Formula, Space group, Theory, Result
LuVBi2, P3m1, "ML-r2SCAN, quasi-harmonic to first order", r²SCAN orientation-averaged coefficient of linear thermal expansion at room temperature 11.4 ×10⁻⁶ K⁻¹
CeNiP, P6_3/mmc, ML-DFT-r2SCAN, αV/3 at room temperature 10.1 ×10⁻⁶ K⁻¹